formula & symmetry & system & theory & remark & result \\
\hline
Pt$_3$Pd$_2$Zr & Cmmm & - & ML-r2SCAN & - & estimated VBM–CBM gap 0.00 eV \\
glassy Sr$_{22.4}$Si$_{12.7}$Ti$_{5.7}$O$_{59.2}$ & - & - & ML-r2SCAN & a learned potential made the glass & formation energy E$_f$ -3.22 eV/atom \\
Cu4Ni & I4/m & (310) surface & ML-r2SCAN & - & surface energy σ 1.79 J/m² \\
Cu$_3$SrCsFrF$_{12}$ & I$\bar{4}$2m & - & ML-HSE06 & - & estimated VBM–CBM gap 0.00 eV \\